Values estimated by a neural network for possibly hypothetical materials (not simulated directly):

- Ge1 O5 V2 in P2₁/c: ML-r2SCAN+U+rVV10 maximum local moment m_max 1.48 Bohr magnetons